Surrogate-model predictions

| Formula | Symmetry | Case | Method | Remark | Result |
|---|---|---|---|---|---|
| ZrHfO4 | Pc, monoclinic | complex formed by N at an interstitial site and a substitutional Ti impurity at the Hf site (N_i–Ti_Hf), chemically ordered alloy | ML-HSE06 | shallow levels aren't counted | (+3/+4) defect level above the top of the valence band 0.58 eV |
| HfO2 | Pca21 | interstitial Fe next to interstitial N | ML-estimated HSE06 | shallow levels aren't counted | (+4/+5) defect level above the top of the valence band 1.28 eV |